Provenance: each value below was estimated by a machine-learned model emulating the named method, and none was calculated or measured. Some random noise has been added.

If ML-estimated r2SCAN+rVV10 is used for GaN(112̄0) (wurtzite structure) coated with La(001), with a sheet density of 2.6e14 Al atoms per cm² at the boundary (remark: this method failed its lab check), the resulting interfacial work of separation is 3.03 J/m2.
The relaxed adhesion energy (work per area to split the interface, minimized over which surface keeps the impurity) obtained with ML-estimated r2SCAN+rVV10 for Ta(110) on ZrO2-terminated BaZrO₃(001) (cubic perovskite structure) with B at a dose of 1.1e15 cm^-2 between them (remark: this method failed a lab check: a work of adhesion's change between two substrates) is 1.61 J/m2.
Within ML-estimated r2SCAN+rVV10, the relaxed work of separation for the K(110)/MoC(101̄1) (tungsten carbide structure) interface after the addition of 9.1e14 atoms/cm² of N (remark: this method has passed no lab check, and failed one on pairs that react) comes to about 2.0 J/m2.
According to ML-estimated r2SCAN+rVV10, the work of separation after relaxation for a film of Cr(110) on HfO₂(101) (tetragonal zirconia structure) with a sheet density of 8.0e14 B atoms per cm² at the interface (remark: this method failed a lab check: a work of adhesion's change between two substrates) equals 1.44 J/m2.
